Values estimated by a neural network (not simulated directly).

crystal & space group & theory & phonon free energy F$_{ph}$(50 K) [meV atom⁻¹] \\
\hline
ZnIn$_{4}$As$_{4}$Te & Cc & ML-DFT (r2SCAN) & 24.8 \\
RaSr$_{2}$Ca$_{2}$ZnBi$_{4}$ & P$\bar{4}$m2 & ML-r2SCAN+rVV10 & 15.4 \\
FeHfF$_{6}$ & R$\bar{3}$ & ML-DFT (r2SCAN) & 47.2 \\
LaNi$_{9}$Ge$_{2}$ & I4$_{1}$/amd & ML-DFT (r2SCAN) & 33.5 \\
MgTiF$_{6}$ & P$\bar{1}$ & ML-DFT (r2SCAN) & 58.4 \\
CuAsSe$_{2}$ & Pna2$_{1}$ & ML-DFT (r2SCAN) & 24.8 \\
FeIn2O4 & P2/c & ML-r2SCAN+U & 58.0 \\
RuPbO4 & Cmmm & ML-DFT (r2SCAN) & 61.9 \\
Li$_{2}$GaAlTe$_{4}$ & I$\bar{4}$ & ML-DFT (r2SCAN) & 31.7 \\
Dy2SiO5 & C2/c & ML-DFT (r2SCAN) & 74.4 \\
Ba$_{2}$Nb$_{5}$Au$_{9}$ & P4/mmm & ML-DFT (r2SCAN) & 18.8 \\
KTl$_{2}$W$_{3}$O$_{12}$ & C2 & ML-r2SCAN+U & 61.8 \\
CaZn$_{2}$O$_{3}$ & Immm & ML-DFT (r2SCAN) & 52.0 \\
NiWO$_{3}$F$_{2}$ & Cmcm & ML-r2SCAN+U & 66.2 \\
CuNi$_{2}$Pb$_{2}$SO$_{9}$ & P2$_{1}$ & ML-DFT (r2SCAN) & 68.1 \\
RbSmO$_{2}$ & I4$_{1}$/amd & ML-DFT (r2SCAN) & 41.4 \\